Estimates only: a machine-learned model predicted what each named method would give, and no value below is a calculation or measurement. Some random noise has been added.

According to estimated r2SCAN, the relaxed film-substrate work of separation for RuAl(110) on SrHfO3(001) (orthorhombic perovskite structure) with aluminum at 0.75 monolayer coverage trapped beneath the film (remark: not checked against measurements) equals 1.46 J/m^2.
Note that the estimated r2SCAN relaxed separation energy per unit area for a film of Al(111) on Ti-terminated TiB2(0001) (aluminium diboride structure) with boron at a dose of 5.4e14 cm^-2 at the interface (remark: not checked against measurements) is 3.17 J/m^2.
For the work of separation (relaxed, with the impurity staying on whichever surface gives the lower energy) for a layer of Os(0001) on a substrate of PbF2(110) (fluorite structure) with an amount of nitrogen equivalent to 0.87 ML sandwiched between them (remark: not checked against measurements), the estimated r2SCAN value is 0.27 J/m^2.
When the Mo(110)/Ti-terminated TiB2(0001) (aluminium diboride structure) interface with 3.2e14 fluorine atoms per square centimetre (remark: this method has passed no lab check, and failed one on pairs that react) is treated with estimated r2SCAN+rVV10, the work of separation is about 3.7 J/m^2.
With the estimated r2SCAN functional, the relaxed interfacial work of separation for Ir(001) bonded to Ni2Si(210) (Co2Si structure) with 8.1 atoms of fluorine per square nanometre in between (remark: not checked against measurements) works out to about 1.0 J/m^2.
The estimated r2SCAN+rVV10 relaxed work of separation (cost per unit area of detaching the film, with the impurity on the more favourable face) for the Au(111)/SrO(001) (rock salt structure) junction incorporating 7.6 atoms of boron per square nanometre (remark: this method failed a lab check: a work of adhesion's change between two substrates) is 2.1 J/m^2.
According to estimated r2SCAN+rVV10, the work of adhesion (energy per area to part the interface into relaxed surfaces, leaving the impurity where the energy is lower) for Sn(100) on Al-terminated V2AlC(0001) (211 MAX structure) with 0.33 ML of boron between them (remark: this method has passed no lab check, and failed one on pairs that react) equals 1.4 J/m^2.
Estimated r2SCAN predicts the relaxed separation work (lower of the values for leaving the impurity on the film or on the substrate) for Be(0001) on KBr(110) (rock salt structure) with 7.7 atoms/nm² of oxygen where the two meet (remark: not checked against measurements) to be 0.3 J/m^2.
